Machine-learning estimates (not calculations):

With ML-r2SCAN+rVV10, we obtain for Sr2O3S in C2/m a shear modulus of 28 GPa.